Surrogate-model predictions

At the ML-predicted r2SCAN+rVV10 level, tetragonal BaTiO₃(110) grown on orthorhombic InS(101) shows a work of separation of 0.67 J/m².
According to ML-predicted r2SCAN+rVV10, cubic LaRh₂(100) grown on hexagonal Zr(10-10) has a work of separation of 4.04 J/m².
At the ML-predicted r2SCAN+rVV10 level, monoclinic TaSb₂(10-1) grown on rhombohedral InBO₃(10-14) (remark: this method failed a lab check: work of separation) shows a work of separation of 0.89 J/m².
At the ML-predicted r2SCAN+rVV10 level, cubic YP(100) grown on orthorhombic CaZrO₃(010) (remark: this method failed a lab check: work of separation) shows a work of separation of 1.91 J/m².
According to ML-predicted r2SCAN+rVV10, the La(001)–Mo-terminated A15-type Mo₃Si(110) interface (remark: this method has passed no lab check, and failed one on pairs that react) has a work of separation of 3.17 J/m².
According to ML-predicted r2SCAN+rVV10, rhombohedral SrNiF₆(11-20) grown on hexagonal InGaO₃(10-10) has a work of separation of 0.57 J/m².
According to ML-predicted r2SCAN+rVV10, rhombohedral PtTe(0001) grown on tetragonal HfH₂(112) has a work of separation of 1.46 J/m².
According to ML-predicted r2SCAN+rVV10, cubic TaN(100) grown on tetragonal CaHI(001) (remark: this method failed a lab check: work of separation) has a work of separation of 0.43 J/m².
According to ML-predicted r2SCAN+rVV10, hexagonal YCu₅(10-10) grown on rhombohedral RbHoSe₂(11-20) (remark: this method failed a lab check: work of separation) has a work of separation of 1.36 J/m².
According to ML-predicted r2SCAN+rVV10, the Nb(110)–fluorite-type ThO₂(110) interface (remark: this method failed a lab check: a work of adhesion's change between two substrates) has a work of separation of 1.39 J/m².
At the ML-predicted r2SCAN+rVV10 level, tetragonal KInTe₂(110) grown on tetragonal MgH₂(101) shows a work of separation of 0.46 J/m².
According to ML-predicted r2SCAN+rVV10, tetragonal ZnF₂(100) grown on cubic YN(100) has a work of separation of 0.82 J/m².
At the ML-predicted r2SCAN+rVV10 level, P4/nmm ZrS(001) on Pm-3n Nb3Au(100) shows a work of separation of 2.39 J/m².
At the ML-predicted r2SCAN+rVV10 level, orthorhombic Cu₂GeTe₃(010) grown on tetragonal Mo₃B₂(201) shows a work of separation of 2.22 J/m².
According to ML-predicted r2SCAN+rVV10, Cmcm ZrSi2(001) on P-3m1 SnS2(0001) (remark: this method failed a lab check: work of separation) has a work of separation of 1.56 J/m².
According to ML-predicted r2SCAN+rVV10, P3121 Te(10-10) on I41/amd ZrSiO4(100) has a work of separation of 0.33 J/m².
At the ML-predicted r2SCAN+rVV10 level, Fm-3m LaTe(100) on Fm-3m TaC(100) shows a work of separation of 1.41 J/m².
According to ML-predicted r2SCAN+rVV10, monoclinic TaS₃(10-2) grown on cubic K₂PtCl₆(100) (remark: this method failed a lab check: work of separation) has a work of separation of 0.15 J/m².
At the ML-predicted r2SCAN+rVV10 level, the In(101)–Fe2P-type Pd₂Si(10−11) interface (remark: this method has passed no lab check, and failed one on pairs that react) shows a work of separation of 1.94 J/m².
At the ML-predicted r2SCAN+rVV10 level, cubic LiBr(100) grown on tetragonal BaTiO₃(110) shows a work of separation of 0.67 J/m².
At the ML-predicted r2SCAN+rVV10 level, orthorhombic MoGe₂(001) grown on rhombohedral KTbS₂(0001) (remark: this method failed a lab check: work of separation) shows a work of separation of 0.4 J/m².
At the ML-predicted r2SCAN+rVV10 level, Cmcm CaPtO3(011) on Pnma Mg2SiO4(100) shows a work of separation of 1.32 J/m².
At the ML-predicted r2SCAN+rVV10 level, cubic LaPt₂(111) grown on tetragonal TaRu(110) shows a work of separation of 3.57 J/m².
At the ML-predicted r2SCAN+rVV10 level, P3121 Te(10-10) on R3c ZnSnO3(11-20) shows a work of separation of 0.49 J/m².
At the ML-predicted r2SCAN+rVV10 level, cubic Ag(110) grown on orthorhombic Si₂N₂O(100) (remark: this method failed a lab check: work of separation) shows a work of separation of 1.74 J/m².
At the ML-predicted r2SCAN+rVV10 level, cubic LaMg(100) grown on tetragonal AgIn₅Se₈(001) (remark: this method failed a lab check: work of separation) shows a work of separation of 2.97 J/m².
At the ML-predicted r2SCAN+rVV10 level, cubic LaAlO₃(110) grown on orthorhombic LaFeO₃(100) shows a work of separation of 3.5 J/m².
At the ML-predicted r2SCAN+rVV10 level, cubic ZrRh₃(110) grown on tetragonal AuBr(001) (remark: this method failed a lab check: work of separation) shows a work of separation of 1.32 J/m².
At the ML-predicted r2SCAN+rVV10 level, cubic LuPd(110) grown on tetragonal NbAs(001) shows a work of separation of 3.23 J/m².
At the ML-predicted r2SCAN+rVV10 level, hexagonal V₂AlC(0001) grown on cubic Ti₃InN(100) shows a work of separation of 4.26 J/m².
At the ML-predicted r2SCAN+rVV10 level, tetragonal Pt₂Si(100) grown on tetragonal In(001) shows a work of separation of 2.27 J/m².
At the ML-predicted r2SCAN+rVV10 level, Pmmn RuB2(110) on P-4m2 AlGaAs2(112) [zincblende (110)] (remark: this method failed a lab check: work of separation) shows a work of separation of 2.08 J/m².